Within ML-r²SCAN+rVV10 with HSE06 band edges, the Rh (001)/bixbyite-structured In$_2$O$_3$ (110) interface is found to have an electron barrier of 0.00 eV.
Within ML-r²SCAN+rVV10 with HSE06 band edges, the Ti (0001)/ThO$_2$ (111) interface is found to have an electron barrier of 1.42 eV.
Within ML-r²SCAN+rVV10 with HSE06 band edges, the Cd (0001)/Na$_2$O (111) interface is found to have an electron barrier of 1.74 eV.
the Ag (001)/PbWO$_4$ (101) interface was studied in ML-r²SCAN+rVV10 with HSE06 band edges, where its electron barrier equals 1.78 eV.